1. Sr30V4Ni21O11 [P6/mmm]: ML-DFT (r2SCAN) longitudinal sound velocity v_L 4.3 km s⁻¹
2. Sc6TaSi3Se4 [P-3m1]: ML-DFT (r2SCAN) phonon free energy at 50 K 38 meV atom⁻¹
3. La3SbAs2 [Immm]: ML-r2SCAN+rVV10 v_F,rms 3.6 ×10⁵ m/s
4. Ag2GeS3 [Cmc21], hydrogen interstitial (H_i), under the most favorable growth conditions for the defect: ML-r2SCAN with HSE06 band edges (remark: further charges may be stable) formation energy in the 0 charge state with the Fermi level at the valence band maximum 1.6 eV
5. Al12AgSr4 [Im-3m]: ML-DFT (r2SCAN) visible light transmittance of a 10 nm film 17 %
6. Ag6Cu3Se12BrCl2 [P21/c]: ML-DFT (r2SCAN) max. polar LO freq. 257 cm^-1
7. ordered In0.875Al0.125P [F-43m], phosphorus interstitial (P_i): ML-r2SCAN+rVV10 with HSE06 band edges (remark: further charges may be stable) transition level ε(+/0) measured down from the CBM 1.0 eV
8. Mg2HgTe2S [Cmc21]: ML-r2SCAN+rVV10 and r2SCAN largest longitudinal component of the piezoelectric stress tensor in any direction 0.3 C m⁻²